A fitted model's guesses for real and hypothetical materials (not calculations):

Pt2B (0001) on top of MgCN2 (11-20)
functional: ML-r2SCAN+rVV10
remark: this method failed a lab check
ideal work of separation (W_sep): 1.01 J m⁻²

amorphous ZnO/ML WSe2 interface
functional: ML-r2SCAN with hybrid band edges
remark: a learned potential made the glass; this method failed a lab check
conduction-edge offset (ZnO relative to WSe2): -0.29 eV